Estimates for ideal, clean interfaces

[surrogate r2SCAN+rVV10] film of P4_132 Mo3Al2C (100) on Pnma Nb2C (100): work of separation (WoS) = 4.78 J m-2
[surrogate r2SCAN+rVV10] Sc (0001) coating on SrHfO3 (001) (orthorhombic perovskite structure) (remark: this method failed a lab check: a work of adhesion's change between two substrates): interfacial cleavage energy = 2.17 J m-2